Estimated by a model fitted to DFT

We ran surrogate r2SCAN+rVV10 on orthorhombic InPO₄(011) on top of monoclinic ScAl₃N₄(010) [wurtzite (11-20)] and found that its work of separation per unit area is 1.7 J/m^2. When CoAl(110) on a tetragonal zirconia-structured HfO₂(101) substrate is calculated with surrogate r2SCAN+rVV10 (remark: this method failed a lab check: a work of adhesion's change between two substrates), the interface separation energy is 1.3 J/m^2. We ran surrogate r2SCAN+rVV10 on Zr(0001) on CaF2(110) (fluorite structure) (remark: this method failed a lab check: a work of adhesion's change between two substrates) and found that its interface separation energy is 1 J/m^2. When orthorhombic BaI₂(001) on top of monoclinic MgMoO₄(110) is calculated with surrogate r2SCAN+rVV10, the work of separation per unit area is 0.3 J/m^2. We ran surrogate r2SCAN+rVV10 on R-3m Sr3V2O8(0001) on P42/mnm ZnF2(101) and found that its work of separation per unit area is 0.7 J/m^2. When Be(0001) on a B-ended YB₂(0001) substrate is calculated with surrogate r2SCAN+rVV10 (remark: this method has passed no lab check, and failed one on pairs that react), the interface separation energy is 4.3 J/m^2. When W5Si3-type V₅Si₃(100) on top of orthorhombic Mg₂SiO₄(100) is calculated with surrogate r2SCAN+rVV10 (remark: this method failed a lab check: work of separation), the work of separation per unit area is 1.4 J/m^2. We ran surrogate r2SCAN+rVV10 on CuAu-I-type MnPt(001) on top of rhombohedral CuInO₂(011̄2) (remark: this method failed a lab check: work of separation) and found that its work of separation per unit area is 2.1 J/m^2. We ran surrogate r2SCAN+rVV10 on Mo(110) on SrMoO4(112) (scheelite structure) (remark: this method failed a lab check: a work of adhesion's change between two substrates) and found that its interface separation energy is 1.3 J/m^2. We ran surrogate r2SCAN+rVV10 on hexagonal SrCuAs(112̄0) on top of rhombohedral RbSmS₂(0001) and found that its work of separation per unit area is 0.5 J/m^2. We ran surrogate r2SCAN+rVV10 on hexagonal Co(0001) on top of trigonal CaMg₂N₂(0001) (remark: this method failed a lab check: work of separation) and found that its work of separation per unit area is 1.3 J/m^2. We ran surrogate r2SCAN+rVV10 on P63/mmc MoS2(0001) on P-3m1 SrMg2Sb2(0001) and found that its work of separation per unit area is 0.4 J/m^2. We ran surrogate r2SCAN+rVV10 on C2/m MgV2O6(001) on Pna21 ZnSiN2(100) and found that its work of separation per unit area is 1.3 J/m^2. We ran surrogate r2SCAN+rVV10 on F-43m InSb(100) on Fm-3m ScN(100) and found that its work of separation per unit area is 0.8 J/m^2. When Pm-3m YZn(100) on R-3c Ti2O3(0001) is calculated with surrogate r2SCAN+rVV10, the work of separation per unit area is 2.4 J/m^2. When hexagonal MnAs(101̄0) on top of delafossite PtCoO₂(0001) is calculated with surrogate r2SCAN+rVV10, the work of separation per unit area is 3.8 J/m^2. When Pm-3n W(100) on I4/mmm Mn2Au(001) is calculated with surrogate r2SCAN+rVV10, the work of separation per unit area is 4.6 J/m^2. We ran surrogate r2SCAN+rVV10 on P-3m1 ZrTe2(0001) on Cmcm YGe(001) and found that its work of separation per unit area is 0.9 J/m^2. We ran surrogate r2SCAN+rVV10 on Cu(111) on a TaB(111) substrate (remark: this method has passed no lab check, and failed one on pairs that react) and found that its interface separation energy is 3.6 J/m^2. We ran surrogate r2SCAN+rVV10 on Tl(0001) on a NbB(010) substrate (remark: this method has passed no lab check, and failed one on pairs that react) and found that its interface separation energy is 2.3 J/m^2. We ran surrogate r2SCAN+rVV10 on tetragonal CaO₂(001) on top of tetragonal AgTaF₆(001) and found that its work of separation per unit area is 0.5 J/m^2. We ran surrogate r2SCAN+rVV10 on L12 NbRh₃(110) on top of hexagonal AlN(112̄0) (remark: this method failed a lab check: work of separation) and found that its work of separation per unit area is 2.7 J/m^2. When cubic FeRh(111) on top of body-centered cubic Ra(110) is calculated with surrogate r2SCAN+rVV10, the work of separation per unit area is 2.1 J/m^2. When NaCl-type InTe(111) on top of WC-type ZrTe(101̄0) is calculated with surrogate r2SCAN+rVV10, the work of separation per unit area is 0.6 J/m^2.